Surrogate-model predictions for real and hypothetical materials (not simulated directly).

[ML-r²SCAN+rVV10] ThS (Pm-3m), (110) surface: vacuum work function = 2.6 eV
[ML-r2SCAN meta-GGA] CHfNY4Zr (P2/m), (221) surface plane: vacuum work function = 3.2 eV
[ML-r2SCAN meta-GGA] As3MnOs (P-4c2), (111) surface plane: vacuum work function = 4.7 eV
[ML-r2SCAN meta-GGA] Cr3Sn (Pm-3n), (100) surface plane: vacuum work function = 4.1 eV
[ML-r2SCAN meta-GGA] Al4Cu9Sr (R-3m), (0001) surface plane: vacuum work function = 2.8 eV
[ML-r2SCAN meta-GGA] InLu2Pd3 (R-3m), (11-23) surface plane: vacuum work function = 3.8 eV
[ML-r2SCAN meta-GGA] Eu6SbSi2 (P-3m1), (0001) surface plane: vacuum work function = 2.5 eV
[ML-r2SCAN meta-GGA] B2PaRu12Ti3 (C2/m), (113) surface plane: vacuum work function = 4.5 eV
[ML-DFT (PBEsol)] Nb6In5Cu9Rh (Fmm2), (100) surface: vacuum work function = 4.5 eV
[ML-DFT (PBEsol)] Ge3Hf5O (P6_3/mcm), (0001) surface plane: vacuum work function = 3.4 eV
[ML-r2SCAN meta-GGA] Ge3MgTh (P6_3/mmc), (0001) surface plane: vacuum work function = 3.4 eV
[ML-r2SCAN meta-GGA] AsNV3 (Cmcm), (130) surface plane: vacuum work function = 4.1 eV
[ML-r2SCAN meta-GGA] FeHfIr (Imma), (100) surface plane: vacuum work function = 4.2 eV
[ML-r²SCAN+rVV10] BiSnTh (Cmcm), (111) surface plane: vacuum work function = 3.9 eV
[ML-r²SCAN+rVV10] Tl5Na4Sc10Se4S16 (P2/m), (001) surface: vacuum work function = 4.4 eV
[ML-DFT-LDA] SY3Zr5 (P6_3/mcm), (10-10) surface plane: vacuum work function = 3.5 eV